Estimates for ideal, clean interfaces

compound; functional; remark; work of separation [J/m²]
B2 HoRh(110)/cubic V3Sb(100) interface; surrogate r2SCAN+rVV10; -; 3.42
R3m InSe(0001) on P42/mmc PtS(100); surrogate r2SCAN+rVV10; -; 0.64
Fm-3m NaI(110) on R-3 CaSnO3(10-14); surrogate r2SCAN+rVV10; -; 0.62
cubic Co2MnSi(110)/cubic HfC(100) interface; surrogate r2SCAN+rVV10; -; 2.53
orthorhombic PdP2O6(010)/orthorhombic LaAsTe(101) interface; surrogate r2SCAN+rVV10; -; 1.02
Im-3m Cr(110) on Im-3m K(110); surrogate r2SCAN+rVV10; -; 0.95
cubic RhSi(111)/tetragonal Bi2O2Te(112) interface; surrogate r2SCAN+rVV10; this method failed a lab check: work of separation; 1.68
fcc Pd(100)/rhombohedral TlSbTe2(01-12) interface; surrogate r2SCAN+rVV10; this method failed a lab check: work of separation; 2.53
hexagonal Mo2GaC(0001)/cubic FeRh(100) interface; surrogate r2SCAN+rVV10; -; 4.85
cubic Rb3AuO(100)/hexagonal ZnO(11-20) interface; surrogate r2SCAN+rVV10; -; 1.13
tetragonal SnF4(001)/tetragonal CdSiAs2(101) interface; surrogate r2SCAN+rVV10; -; 0.36
tetragonal Ta2Se(001)/cubic LaNi2(100) interface; surrogate r2SCAN+rVV10; -; 1.28
cubic LuPd(111)/rhombohedral RbHoSe2(10-14) interface; surrogate r2SCAN+rVV10; this method failed a lab check: work of separation; 1.15
Pm-3m ScPt(110) on I41/amd Sn(101); surrogate r2SCAN+rVV10; -; 2.02
cubic LaSe(100)/tetragonal Mo2B(001) interface; surrogate r2SCAN+rVV10; -; 2
D03 LaMg3(100)/hexagonal YB2(11-20) interface; surrogate r2SCAN+rVV10; -; 2.21